Estimates for ideal, clean interfaces

| crystal | theory | remark | separation work [J/m2] |
|---|---|---|---|
| P4/mmm FePd(101) on Im-3m Nb(100) | ML-r2SCAN+rVV10 | - | 3.72 |
| rhombohedral Bi2Te3(0001)/orthorhombic Ge2ON2(110) interface | ML-r2SCAN+rVV10 | - | 0.45 |
| orthorhombic CoGe2(111)/hexagonal Ru(0001) interface | ML-r2SCAN+rVV10 | - | 3.49 |
| cubic InP(100)/cubic KTaO3(110) interface | ML-r2SCAN+rVV10 | - | 0.92 |
| cubic InAs(111)A/cubic SrCl2(111) interface | ML-r2SCAN+rVV10 | - | 0.26 |
| tetragonal YSi2(001)/CrB-type NiB(010) interface | ML-r2SCAN+rVV10 | - | 2.49 |
| hexagonal Cr2AlC(0001)/cubic LaPt2(111) interface | ML-r2SCAN+rVV10 | - | 3.44 |
| cubic V3Si(100)/antiperovskite Ti3InN(100) interface | ML-r2SCAN+rVV10 | - | 3.68 |
| L12 ScRh3(100)/tetragonal RbN3(001) interface | ML-r2SCAN+rVV10 | this method failed a lab check: work of separation | 1.25 |
| Pm-3m MgAu(110) on P-4m2 Si3Ge(112) [diamond structure (110)] | ML-r2SCAN+rVV10 | this method failed a lab check: work of separation | 2.04 |
| cubic TmAu(110)/cubic NiAl(110) interface | ML-r2SCAN+rVV10 | - | 2.74 |
| Pm-3m NbIr3(110) on R3c BiAlO3(11-20) | ML-r2SCAN+rVV10 | this method failed a lab check: work of separation | 3.36 |